Read every value below as a machine-learned estimate of what the stated method would give, not as a calculation or measurement. Some random noise has been added.

Entry for a complex of the Sr-on-Si substitution and a single S atom replacing Ge at nearest-neighbour separation in SiGe: ML-predicted HSE06 binding energy (energy released when two neutral defects form a neutral pair) = 3.0 eV.
Entry for an interface holding 1/2 ML of Cr between Pt(111) and LiNbO3(11-20) (lithium niobate structure) (remark: this method failed a lab check: a work of adhesion's change between two substrates): ML-predicted r2SCAN+rVV10 relaxed separation energy per unit area = about 2.14 J/m2.
The ML-predicted HSE06 number for the total binding energy (neutral cluster relative to all its separate neutral parts, positive if bound) of a complex of one vacancy and three Te and one Se on adjoining lattice sites in Ge is 9.0 eV.
For the film-substrate work of separation (including relaxation, with the impurity remaining on the surface where it is more stable) for rock salt-type TiN(110) coated with Ir(111), with B at a dose of 1.1e15 cm^-2 at the boundary (remark: not checked against measurements), the ML-predicted r2SCAN value is 4.2 J/m2.
This section concerns the vacancy-centred In3V cluster in Si (Fd-3m) (remark: all defects neutral), whose total binding energy in ML-predicted HSE06 is about 4.8 eV.
Within ML-predicted r2SCAN, the work of separation after relaxation for the Au(001)/Si-ended FeSi-type CoSi(111) boundary decorated with 0.88 ML of Mn (remark: not checked against measurements) comes to 2.77 J/m2.
For the binding energy for the first-neighbour pair formed by one N atom in an interstitial position and the Ag-on-Si substitution in Si2N2O (Cmc21) (remark: all defects neutral), the ML-predicted HSE06 value is about 2.5 eV.
We report the ML-predicted HSE06 incremental interstitial binding energy for the Au_i defect trapped by the CV complex in Ge (remark: all defects neutral) as 4.8 eV.
As for a layer of Au(111) on a substrate of RuO2(100) (rutile structure) with Mn at 1 monolayer coverage sandwiched between them (remark: this method has passed no lab check, and failed one on pairs that react), the relaxed work of adhesion with ML-predicted r2SCAN+rVV10 comes out at 2.88 J/m2.
If ML-predicted HSE06 is used for the Pd_Si substitutional defect and Cd occupying one Si site side by side in silicon, the resulting binding energy (separated minus paired, all defects neutral) is 1.0 eV.
System: GaN containing the Sc-on-Ga substitution and Ti on the Ga sublattice as nearest neighbours; functional: ML-predicted HSE06; pair dissociation energy (energy needed to split the neutral pair into isolated neutral defects): 1.2 eV.
What does ML-predicted HSE06 give for the binding energy of a defect pair in bulk 2H-MoS2 with an interstitial Li atom next to an interstitial Zn atom (remark: all defects neutral)? about 0.7 eV.
When a single Mn interstitial placed at the Hf3Si2 (U3Si2 type)-on-Si(111) interface (remark: an idealized interface) is treated with ML-predicted r2SCAN, the energy of segregation (dopant at the optimal interface site minus dopant in the semiconductor) is -3.1 eV.
